Note: every value here is a machine-learned estimate of the named method's result; none was calculated or measured. Some random noise has been added.

The ML-estimated HSE06 hybrid DFT result for the binding energy Eb (neutral defects, positive means attraction) of As on Si's site next to In on Ge's site in zinc-blende SiGe (F-43m, an ordered alloy) is about 1.81 eV.
Turning to the Hf_i defect attached to the vacancy-dopant cluster P2V in diamond-cubic Ge (remark: all defects neutral), the ML-estimated HSE06 hybrid DFT stepwise interstitial binding energy amounts to 3.56 eV.
The association energy for neutral pair from neutral constituents (energy released on pairing) for a bismuth–silicon defect pair (Bi_Ge–Si_Ge) in Ge (germanium), according to ML-estimated HSE06 hybrid DFT, is about 0.4 eV.
The entry for a substitutional Al dopant neighboring the Ta interstitial in diamond cubic silicon (Fd-3m) records the ML-estimated HSE06 hybrid DFT association energy for neutral defects (isolated defects minus complex) as about 1.8 eV.
Method: ML-estimated HSE06 hybrid DFT; property: sequential binding energy (energy with which the preformed neutral cluster holds one further neutral interstitial); structure: an extra boron atom between lattice sites attached to a dopant-vacancy complex of composition As3V in diamond-cubic germanium (No. 227); value: 3.77 eV.
At the ML-estimated HSE06 hybrid DFT level, the binding energy (positive if they attract) (between neutral defects) for a vanadium-for-Si substitution paired with a Br-for-Ge substitution in zinc blende Si₀.₅Ge₀.₅ (atomically ordered alloy) is 1.37 eV.
Evaluating the binding energy of the added interstitial for a monovacancy with one P substituted in its first shell in diamond cubic Si (Fd-3m) with interstitial chromium attached (remark: all defects neutral) with ML-estimated HSE06 hybrid DFT gives about 3.39 eV.
System: a manganese–palladium defect pair (Mn_Si–Pd_i) in zinc-blende SiGe (ordered arrangement of the alloy atoms); functional: ML-estimated HSE06 hybrid DFT; binding energy (positive if they attract) (between neutral defects): 1.6 eV.
The pairing energy for neutral defects (positive if bound) for a defect pair of an oxygen substitutional and an oxygen substitutional in diamond-cubic Ge, according to ML-estimated HSE06 hybrid DFT, is 1.6 eV.
We report the ML-estimated HSE06 hybrid DFT capture energy (drop in energy on adding one neutral interstitial to the neutral cluster) for the N3V complex in α-Ge with one cobalt atom in an interstitial position attached as 1.4 eV.
The ML-estimated HSE06 hybrid DFT data give the binding energy (positive if they attract) (between neutral defects) for a cadmium–bromine defect pair (CdGe–BrSi) in zinc blende SiGe (alloy with ordered site occupancy) as 2.8 eV.
